# Approximate values from a learned model for real and hypothetical materials

Calculations on amorphous BaO on monolayer MoTe2 with ML-r²SCAN with hybrid band edges (remark: a learned potential made the glass; this method failed a lab check) yield an electron barrier height of 2.2 eV.
Calculations on the (10-12) surface of Sc2SrO6 [P63/mcm] (from the bulk band edges) with ML-DFT-r2SCAN yield an IP of 5.7 eV.
Calculations on AlLiSi2As4 [Pc] with ML-DFT-r2SCAN yield a high-frequency dielectric constant of 9.
With ML-r²SCAN+rVV10, we obtain for a-Si-C-H (20 at.% C and 12 at.% H, balance Si, ρ = 2.395 g/cm³) (remark: a learned potential made the glass) a modulus of elasticity in tension of 136 GPa.
With ML-r²SCAN+rVV10, we obtain for a-B0.69Al0.2Hf0.11O1.555 (remark: a learned potential made the glass) a modulus of elasticity in tension of 57 GPa.
With ML-DFT-r2SCAN, we obtain for PtRh6Cr2 [C2/m] a G of 129 GPa.
Calculations on Dy4Bi3 [I-43d] with ML-r²SCAN+rVV10 yield a G of 33 GPa.
With ML-DFT-r2SCAN, we obtain for Ni7MgSb2 [I4/mmm] a predicted energy band gap of 0.0 eV.
With ML-DFT-r2SCAN, we obtain for CsCuMgS2 [Cmme] a r2SCAN high-frequency relative permittivity of 4.1.
Calculations on Ba14Ca2Cu7Si8Ni [Cm] with ML-r²SCAN+rVV10 yield a plasma energy of 1.2 eV.
Calculations on the (100) surface of Bi8Sr21Br18 [C2] with ML-DFT-r2SCAN yield a surface energy of 0.3 J/m².
With ML-HSE06 + spin-orbit coupling, we obtain for an Al0.0625Ga0.9375As0.5Sb0.5/GaAs1−xSbx (x = 0.4375) heterostructure, pseudomorphic on InP(001) (remark: this method failed a lab check) a barrier height for electrons going from Al0.0625Ga0.9375As0.5Sb0.5 to GaAs0.5625Sb0.4375 of -0.1 eV.